1. non-crystalline (SnO2)0.667(In2O3)0.333: ML-DFT-r2SCAN (remark: a learned potential made the glass) static relative permittivity ε_r 15
2. non-crystalline 48SiO2·35.1BaO·17B2O3: ML-DFT-r2SCAN (remark: a learned potential made the glass) static relative permittivity ε_r 8
3. amorphous Ge33Te43Se24: ML-DFT-r2SCAN (remark: a learned potential made the glass) static relative permittivity ε_r 18
4. non-crystalline Si11Sb17Se72: ML-DFT-r2SCAN (remark: a learned potential made the glass) static relative permittivity ε_r 13
5. amorphous Ge24Sn3Se73: ML-DFT-r2SCAN (remark: a learned potential made the glass) static relative permittivity ε_r 8
6. non-crystalline Si0.65Zr0.35O0.959N0.694: ML-DFT-r2SCAN (remark: a learned potential made the glass) static relative permittivity ε_r 12
7. amorphous P69Si18Hf13 oxide: ML-DFT-r2SCAN (remark: a learned potential made the glass) static relative permittivity ε_r 5.4
8. amorphous Ga30In30Zn26Sn14 oxide: ML-DFT-r2SCAN (remark: a learned potential made the glass) static relative permittivity ε_r 14